formula & functional & remark & result \\
\hline
Hg₀.₁₈₇₅Mg₀.₈₁₂₅S–ZnS₀.₈₁₂₅Te₀.₁₈₇₅ heterointerface, strained to Hg₀.₁₂₅Mg₀.₈₇₅S (001) & ML-HSE06 + SOC & this method failed a lab check & CBO (ZnS₀.₈₁₂₅Te₀.₁₈₇₅ − Hg₀.₁₈₇₅Mg₀.₈₁₂₅S) 0.36 eV \\
In₀.₁₈₇₅Ga₀.₈₁₂₅As₀.₅₆₂₅P₀.₄₃₇₅–In₀.₇₅Ga₀.₂₅P heterointerface, strained to In₀.₀₆₂₅Ga₀.₉₃₇₅P (001) & ML-HSE06 + SOC & this method failed a lab check & CBO (In₀.₇₅Ga₀.₂₅P − In₀.₁₈₇₅Ga₀.₈₁₂₅As₀.₅₆₂₅P₀.₄₃₇₅) -0.23 eV \\
Al0.875Ga0.125As/Ge on Si0.5Ge0.5(001) & ML-HSE06 + SOC & this method failed a lab check & CBO (Ge − Al₀.₈₇₅Ga₀.₁₂₅As) 0.11 eV \\
AlSb–Hg₀.₅Zn₀.₅Te heterointerface, strained to InP (001) & ML-HSE06 + SOC & this method failed a lab check & CBO (Hg₀.₅Zn₀.₅Te − AlSb) -0.39 eV \\
AlP₀.₆₈₇₅Sb₀.₃₁₂₅–Si₀.₄₆₈₇₅Ge₀.₄₃₇₅Sn₀.₀₉₃₇₅ heterointerface, strained to Si₀.₃₄₃₇₅Ge₀.₆₂₅Sn₀.₀₃₁₂₅ (001) & ML-HSE06 + SOC & this method failed a lab check & CBO (Si₀.₄₆₈₇₅Ge₀.₄₃₇₅Sn₀.₀₉₃₇₅ − AlP₀.₆₈₇₅Sb₀.₃₁₂₅) 0.11 eV \\
In₀.₁₂₅Al₀.₈₇₅P–Al₀.₂₅Ga₀.₇₅As₀.₃₇₅P₀.₆₂₅ heterointerface, strained to GaAs (001) & ML-HSE06 + SOC & this method failed a lab check & CBO (Al₀.₂₅Ga₀.₇₅As₀.₃₇₅P₀.₆₂₅ − In₀.₁₂₅Al₀.₈₇₅P) 0.35 eV \\
GaSb–Hg₀.₅₆₂₅Cd₀.₄₃₇₅Se heterointerface, strained to GaSb (110) & ML-HSE06 + SOC & this method failed a lab check & CBO (Hg₀.₅₆₂₅Cd₀.₄₃₇₅Se − GaSb) -1.10 eV \\
In₀.₃₇₅Al₀.₄₃₇₅Ga₀.₁₈₇₅As–In₀.₅Al₀.₅As heterointerface, strained to InP (001) & ML-HSE06 + SOC & this method failed a lab check & CBO (In₀.₅Al₀.₅As − In₀.₃₇₅Al₀.₄₃₇₅Ga₀.₁₈₇₅As) 0.06 eV \\
In₀.₄₃₇₅Al₀.₂₅Ga₀.₃₁₂₅As₀.₆₂₅P₀.₃₇₅–Zn₀.₆₂₅Cd₀.₃₇₅Se heterointerface, strained to InP (110) & ML-HSE06 + SOC & this method failed a lab check & CBO (Zn₀.₆₂₅Cd₀.₃₇₅Se − In₀.₄₃₇₅Al₀.₂₅Ga₀.₃₁₂₅As₀.₆₂₅P₀.₃₇₅) -0.10 eV \\
Ga₀.₁₂₅Al₀.₈₇₅As–In₀.₆₂₅Ga₀.₃₇₅As heterointerface, strained to In₀.₈₇₅Al₀.₁₂₅P (001) & ML-HSE06 + SOC & this method failed a lab check & CBO (In₀.₆₂₅Ga₀.₃₇₅As − Ga₀.₁₂₅Al₀.₈₇₅As) -0.73 eV \\
In₀.₅Al₀.₅As₀.₉₃₇₅P₀.₀₆₂₅–ZnSe heterointerface, strained to GaAs (001) & ML-HSE06 + SOC & this method failed a lab check & CBO (ZnSe − In₀.₅Al₀.₅As₀.₉₃₇₅P₀.₀₆₂₅) -0.05 eV \\
Ge₀.₈₇₅Sn₀.₁₂₅–Si₀.₁₈₇₅Ge₀.₈₁₂₅ heterointerface, strained to Ge (001) & ML-HSE06 + SOC & this method failed a lab check & CBO (Si₀.₁₈₇₅Ge₀.₈₁₂₅ − Ge₀.₈₇₅Sn₀.₁₂₅) 0.09 eV \\
InN/Al0.375Ga0.625N on GaN(0001) & ML-HSE06 + SOC & this method failed a lab check & CBO (Al₀.₃₇₅Ga₀.₆₂₅N − InN) 1.69 eV \\
In₀.₆₂₅Al₀.₀₆₂₅Ga₀.₃₁₂₅As₀.₈₁₂₅Sb₀.₁₈₇₅–MgS₀.₁₈₇₅Se₀.₇₅Te₀.₀₆₂₅ heterointerface, strained to ZnSe₀.₂₅Te₀.₇₅ (001) & ML-HSE06 + SOC & this method failed a lab check & CBO (MgS₀.₁₈₇₅Se₀.₇₅Te₀.₀₆₂₅ − In₀.₆₂₅Al₀.₀₆₂₅Ga₀.₃₁₂₅As₀.₈₁₂₅Sb₀.₁₈₇₅) 1.05 eV \\
Al₀.₁₈₇₅Ga₀.₈₁₂₅As₀.₈₁₂₅Sb₀.₁₈₇₅–In₀.₁₈₇₅Al₀.₃₁₂₅Ga₀.₅As heterointerface, strained to InP (001) & ML-HSE06 + SOC & this method failed a lab check & CBO (In₀.₁₈₇₅Al₀.₃₁₂₅Ga₀.₅As − Al₀.₁₈₇₅Ga₀.₈₁₂₅As₀.₈₁₂₅Sb₀.₁₈₇₅) 0.02 eV \\
CdS0.875Se0.125/In0.8125Ga0.1875As0.5P0.5 on InP(110) & ML-HSE06 + SOC & this method failed a lab check & CBO (In₀.₈₁₂₅Ga₀.₁₈₇₅As₀.₅P₀.₅ − CdS₀.₈₇₅Se₀.₁₂₅) 0.05 eV \\
InSb–MgS₀.₂₅Se₀.₇₅ heterointerface, strained to GaP₀.₈₇₅Sb₀.₁₂₅ (001) & ML-HSE06 + SOC & this method failed a lab check & CBO (MgS₀.₂₅Se₀.₇₅ − InSb) 0.75 eV \\
In0.6875Al0.3125As/Si0.84375Ge0.15625 on InAs(001) & ML-HSE06 + SOC & this method failed a lab check & CBO (Si₀.₈₄₃₇₅Ge₀.₁₅₆₂₅ − In₀.₆₈₇₅Al₀.₃₁₂₅As) -0.38 eV \\
Al₀.₆₂₅Ga₀.₃₇₅As₀.₆₈₇₅P₀.₃₁₂₅–In₀.₄₃₇₅Al₀.₄₃₇₅Ga₀.₁₂₅As₀.₀₆₂₅P₀.₉₃₇₅ heterointerface, strained to GaAs (110) & ML-HSE06 + SOC & this method failed a lab check & CBO (In₀.₄₃₇₅Al₀.₄₃₇₅Ga₀.₁₂₅As₀.₀₆₂₅P₀.₉₃₇₅ − Al₀.₆₂₅Ga₀.₃₇₅As₀.₆₈₇₅P₀.₃₁₂₅) -0.04 eV \\
GaAs0.75P0.25/Al0.875Ga0.125As0.4375P0.5625 on GaAs(110) & ML-HSE06 + SOC & this method failed a lab check & CBO (Al₀.₈₇₅Ga₀.₁₂₅As₀.₄₃₇₅P₀.₅₆₂₅ − GaAs₀.₇₅P₀.₂₅) -0.09 eV \\
In0.5Al0.5As0.5Sb0.5/In0.25Al0.625Ga0.125Sb on InAs0.875P0.125(110) & ML-HSE06 + SOC & this method failed a lab check & CBO (In₀.₂₅Al₀.₆₂₅Ga₀.₁₂₅Sb − In₀.₅Al₀.₅As₀.₅Sb₀.₅) 0.33 eV \\
Si₀.₆₈₇₅Ge₀.₃₁₂₅–ZnS₀.₂₅Se₀.₇₅ heterointerface, strained to Si₀.₅Ge₀.₅ (001) & ML-HSE06 + SOC & this method failed a lab check & CBO (ZnS₀.₂₅Se₀.₇₅ − Si₀.₆₈₇₅Ge₀.₃₁₂₅) 0.29 eV \\
CdS0.125Se0.5625Te0.3125/MgSe0.3125Te0.6875 on GaSb(001) & ML-HSE06 + SOC & this method failed a lab check & CBO (MgSe₀.₃₁₂₅Te₀.₆₈₇₅ − CdS₀.₁₂₅Se₀.₅₆₂₅Te₀.₃₁₂₅) 1.37 eV \\
In0.75Ga0.25As0.75Sb0.25/In0.1875Al0.75Ga0.0625As on InP(001) & ML-HSE06 + SOC & this method failed a lab check & CBO (In₀.₁₈₇₅Al₀.₇₅Ga₀.₀₆₂₅As − In₀.₇₅Ga₀.₂₅As₀.₇₅Sb₀.₂₅) 0.83 eV \\
In₀.₅₆₂₅Ga₀.₄₃₇₅As–In₀.₆₈₇₅Ga₀.₃₁₂₅As₀.₀₆₂₅P₀.₉₃₇₅ heterointerface, strained to In₀.₁₂₅Al₀.₈₇₅As (001) & ML-HSE06 + SOC & this method failed a lab check & CBO (In₀.₆₈₇₅Ga₀.₃₁₂₅As₀.₀₆₂₅P₀.₉₃₇₅ − In₀.₅₆₂₅Ga₀.₄₃₇₅As) 0.37 eV \\
InAs–GaAs heterointerface, strained to InP (001) & ML-HSE06 + SOC & this method failed a lab check & CBO (GaAs − InAs) 0.38 eV \\
In₀.₃₁₂₅Ga₀.₆₈₇₅As–In₀.₆₂₅Ga₀.₃₇₅As heterointerface, strained to InP (001) & ML-HSE06 + SOC & this method failed a lab check & CBO (In₀.₆₂₅Ga₀.₃₇₅As − In₀.₃₁₂₅Ga₀.₆₈₇₅As) -0.10 eV \\
In₀.₂₅Ga₀.₇₅N–In₀.₃₁₂₅Al₀.₆₈₇₅N heterointerface, strained to ZnO (0001) & ML-HSE06 + SOC & this method failed a lab check & CBO (In₀.₃₁₂₅Al₀.₆₈₇₅N − In₀.₂₅Ga₀.₇₅N) 0.52 eV \\
Zn0.4375Cd0.5625Se/Hg0.5Cd0.3125Mg0.1875Se on InP(110) & ML-HSE06 + SOC & this method failed a lab check & CBO (Hg₀.₅Cd₀.₃₁₂₅Mg₀.₁₈₇₅Se − Zn₀.₄₃₇₅Cd₀.₅₆₂₅Se) -0.60 eV \\
In0.9375Ga0.0625As0.6875P0.3125/In0.6875Al0.3125As0.875P0.125 on InP(001) & ML-HSE06 + SOC & this method failed a lab check & CBO (In₀.₆₈₇₅Al₀.₃₁₂₅As₀.₈₇₅P₀.₁₂₅ − In₀.₉₃₇₅Ga₀.₀₆₂₅As₀.₆₈₇₅P₀.₃₁₂₅) 0.34 eV \\
GaAs0.8125Sb0.1875/GaAs0.125P0.875 on GaP(001) & ML-HSE06 + SOC & this method failed a lab check & CBO (GaAs₀.₁₂₅P₀.₈₇₅ − GaAs₀.₈₁₂₅Sb₀.₁₈₇₅) 0.21 eV \\
InN–In₀.₂₅Al₀.₆₂₅Ga₀.₁₂₅N heterointerface, strained to AlN (0001) & ML-HSE06 + SOC & this method failed a lab check & CBO (In₀.₂₅Al₀.₆₂₅Ga₀.₁₂₅N − InN) 1.24 eV \\